According to ML-r²SCAN, cubic Sr3Ru4Ge4 in I-43m, no. 217 has a free-carrier plasma frequency of 1.8 eV.
At the ML-r²SCAN level, RhPdAl2 in C2/m shows a free-carrier plasma frequency of 5.6 eV.
At the ML-r²SCAN level, trigonal Ba4MgGa2Bi2Sb4 in P-31m, no. 162 shows a free-carrier plasma frequency of 1.6 eV.
According to ML-r²SCAN, trigonal Li5Pd2As in P-3m1, no. 164 has a free-carrier plasma frequency of 4.4 eV.
At the ML-r²SCAN level, orthorhombic Mg6PdC4 in Cmcm, no. 63 shows a free-carrier plasma frequency of 3.2 eV.
At the ML model of the bands' velocities (r2SCAN, with PBEsol's spin-orbit correction) level, cubic ZrW7 in Im-3m, no. 229 shows a plasma energy ħω_p (r2SCAN) of 5.7 eV.
According to ML-r²SCAN, monoclinic SrCa2Mg2 in P21/m, no. 11 has a free-carrier plasma frequency of 3.4 eV.
According to ML-r²SCAN, triclinic Mg2Cd2In4IrPd in P1, no. 1 has a free-carrier plasma frequency of 4.7 eV.
According to ML-r²SCAN, orthorhombic Au2AgGa in Pmma, no. 51 has a free-carrier plasma frequency of 6.9 eV.
According to ML-r²SCAN, Sc4Al3Ga2Cu5Bi in P-62m has a free-carrier plasma frequency of 2.9 eV.
At the ML-r²SCAN level, tetragonal Sr4Cd3Tl in I4/mmm, no. 139 shows a free-carrier plasma frequency of 4.2 eV.
At the ML-r2SCAN+D4, from the Fermi surface level, trigonal GeTe2 in P-3m1, no. 164 shows a mean plasma frequency of 6.3 eV.
According to ML-r2SCAN+U, monoclinic CuZn2AtO6 in C2/m, no. 12 has a free-carrier plasma frequency of 0.7 eV.
At the ML-r²SCAN level, tetragonal Dy5Y5Co4Rh2 in I4/mcm, no. 140 shows a free-carrier plasma frequency of 1.5 eV.
According to ML-r²SCAN, cubic La4MgGa12 in Im-3m, no. 229 has a free-carrier plasma frequency of 4.0 eV.
At the ML-r²SCAN level, monoclinic BiHfZr3Te3 in C2/m, no. 12 shows a free-carrier plasma frequency of 2.8 eV.